Formula; Space group; Method; Remark; Result
Fm-3m Pt(100) on Ia-3d Y3Al5O12(110); -; ML-r²SCAN+rVV10; this method failed a lab check; separation work 1.9 J/m²
hexagonal Zn3GaS4Cl; P-6, No. 174; ML-r²SCAN+rVV10; -; electron effective mass m* 0.3 m₀
monoclinic KRbSiSe3; C2/m, No. 12; ML-r²SCAN+rVV10, without spin-orbit coupling, over all directions; -; electron effective mass m* 0.9 m₀
In0.3125Ga0.6875As0.5625P0.4375/Al0.5Ga0.5P on Al0.375Ga0.625P(110); -; ML-HSE06+SOC; this method failed a lab check; barrier height for holes going from In0.3125Ga0.6875As0.5625P0.4375 to Al0.5Ga0.5P 1.0 eV
a-Nb0.6Hf0.4O1.4N0.6/GaN interface; -; ML-r²SCAN with hybrid band edges; "a learned potential made the glass; this method failed a lab check"; conduction band offset (Nb0.6Hf0.4O1.4N0.6 relative to GaN) 0.2 eV
amorphous SiO2/HfO2 with a mixed-oxide dipole layer (50% Lu, 50% Th); -; ML-r2SCAN; "a learned potential made the glass; this method failed a lab check; the HfO2 is largely crystalline"; ΔVth -0.29 V
orthorhombic Mg21Si4Sn2Sb6; Amm2, No. 38; ML-r2SCAN; -; predicted energy gap 0.2 eV
GaAs(110) covered by Hf2Si; -; ML-r2SCAN; -; specific interfacial energy 0.8 J/m²